* GdIn$_{31}$O$_{48}$ (gadolinium indium oxide) in P2, no. 3, (10$\bar{1}$) surface plane: ML-r2SCAN+rVV10 IP 6.08 eV
* Fe$_{3}$Mo$_{4}$B$_{3}$ (iron molybdenum boride) in P6$_{3}$mc, no. 186, (10$\bar{1}$0) surface plane: ML-DFT-PBEsol WF 4.56 eV
* intermetallic BaMgRhIn$_{3}$ in Pmma, no. 51, (In_Mg + Mg_In) defect complex, charge: 0: ML-DFT-r2SCAN antisite pair formation energy (nearby sites) 0.32 eV
* intermetallic Ni$_{2}$FeSn(110) surface in Fm$\bar{3}$m, no. 225: ML-RPBE adsorption energy of OOH calculated with the RPBE functional 3.26 eV
* melt-quenched amorphous Si$_{0.5}$S$_{0.5}$: an ML model of a learned potential density 2.08 g cm⁻³
* InAlSb (6.25% In)/AlAsSb (37.5% Sb) heterojunction on a (001) MgS$_{0.125}$Se$_{0.875}$ substrate: ML-HSE06 + spin-orbit coupling (remark: this method failed a lab check) CBO (AlAs$_{0.625}$Sb$_{0.375}$ − In$_{0.0625}$Al$_{0.9375}$Sb) -0.02 eV
* B2 Ca2 O5 in Ima2, no. 46, neutral boron vacancy (V$_\text{B}$), B-rich: ML-DFT-r2SCAN formation energy 8.91 eV
* FeGe$_{3}$ (iron germanide) in Cmce, no. 64, neutral germanium vacancy (V$_\text{Ge}$), Ge-rich: ML-DFT-r2SCAN formation energy 0.82 eV
* Zn$_{6}$Ga$_{3}$Rh$_{3}$O$_{16}$ (zinc gallium rhodium oxide) in P4/mbm, no. 127: ML-DFT-r2SCAN G-modulus 65 GPa
* C1 Eu2 N2 O2 in P$\bar{3}$m1, no. 164, temperature: 300 K: ML-DFT-r2SCAN κ$_{lat}$ without phonon-isotope scattering 7.3 W/mK
* MgGa2Te3S in P1: ML-r2SCAN+rVV10 G-modulus 18.5 GPa
* MgNb2Ru5B2 in P4/mbm, (210) surface: ML-DFT-r2SCAN WF 4.34 eV
* crystalline HfY on a HfO$_{2}$ substrate: ML-DFT-r2SCAN (remark: a learned potential made the glass) ideal work of separation with unrelaxed surfaces 4.07 J m⁻²
* intermetallic Ir$_{17}$OsAu$_{21}$ in P$\bar{1}$, no. 2: ML-DFT-r2SCAN enthalpy of formation 0.15 eV per atom
* Ti3Ga on In2AsP(110): ML-DFT-r2SCAN specific interfacial energy -0.19 J m⁻²
* Ba1 O10 Sc2 Si3 in P2$_{1}$/m, no. 11, substitutional zirconium on the scandium site (Zr$_\text{Sc}$), in the growth limit that most favours this defect: ML-r2SCAN with HSE06 band edges (remark: further charges may be stable) defect formation enthalpy with the Fermi energy at midgap -0.56 eV